Estimated by a model fitted to DFT

monoclinic HfO2, N-Sn pair (N_O–Sn_Hf) by surrogate HSE06 → binding energy (positive if they attract) (N_O(+4) + Sn_Hf(0) → N_O–Sn_Hf(+4)) 0.36 eV
wurtzite GaN (P63mc), Zn on Ga's site next to interstitial C by ML-estimated HSE06 → binding energy (positive if they attract) (Zn_Ga(-1) + C_i(0) → Zn_Ga–C_i(-1)) 0.51 eV
4H-SiC (P6_3mc), complex formed by Ge incorporated on the C sublattice and vanadium incorporated on the Si sublattice by ML-estimated HSE06 → binding energy (positive if they attract) (Ge_C(+1) + vanadium_Si(+1) → Ge_C–vanadium_Si(+2)) 0.58 eV
quartz (SiO2) (P3_221), K-Li pair (K_i–Li_i) by ML-HSE06 → binding energy (positive if they attract) (K_i(+1) + Li_i(+1) → K_i–Li_i(+2)) -1.02 eV